Estimates for ideal, clean interfaces

With ML-r²SCAN+rVV10, we obtain for P-3m1 CaCd2As2(0001) on R-3 CaPdF6(11-20) a work of separation of 1.39 J/m². Calculations on cubic Nb₃Sn(111) on rhombohedral Bi₃Se₄(0001) with ML-r²SCAN+rVV10 yield a work of separation of 2.78 J/m².